Surrogate-model predictions

wurtzite GaN, Re_Ga substitutional defect with Hf on the Ga sublattice as its nearest neighbour by ML-estimated HSE06 (remark: shallow levels aren't counted) -> +2/+1 level, VBM-referenced 2.01 eV
zinc-blende GaAs (F-43m), nearest-neighbor pair of substitutional Zn on the Ga sublattice and a Ba atom occupying a Ga site by ML-HSE06 (remark: shallow levels aren't counted) -> 0/-1 ionization level above the VBM 0.46 eV